| crystal | symmetry | functional | remark | result |
|---|---|---|---|---|
| 1L GeSe contacted by RuAl(110) | - | ML-r2SCAN+rVV10 with HSE06 band edges | this method failed a lab check | electron barrier 0.9 eV |
| W2Cr3Ni | P63/mmc | ML-PBEsol | - | bulk modulus 298 GPa |
| CuAu(101) on C-ended WC(0001) (tungsten carbide structure) | - | ML-r2SCAN+rVV10 | this method failed a lab check | work of separation 3.3 J/m² |
| KNbO3/BaTi0.75Zr0.25O3, (001) orientation, at the in-plane lattice constant of SrTiO3 | - | an ML model of a dielectric-dependent hybrid+SOC | this method failed a lab check | hole barrier from the first layer into the second 0.0 eV |